Approximate values from a learned model (not simulated directly).

ML-r2SCAN run on Ga2AsSb(001)/VPd3 interface finished: γ_int = 0.0 J m-2